Surrogate-model predictions

Within surrogate r2SCAN+rVV10, Im-3m Na(110) on P63/mmc LaSeF(10-12) (remark: this method failed a lab check: work of separation) is found to have a W_sep of 0.74 J/m2.

Within surrogate r2SCAN+rVV10, a film of orthorhombic CrSBr (001) on hexagonal Ba₄Ta₂O₉ (101̄0) is found to have a W_sep of 0.23 J/m2.